Learned estimates of DFT results (not simulated directly).

We ran ML-r²SCAN+rVV10 with HSE06 band edges on Sn-terminated CaSnO3(010) with an Au(111) overlayer and found that its n-type Schottky barrier height is 1.9 eV.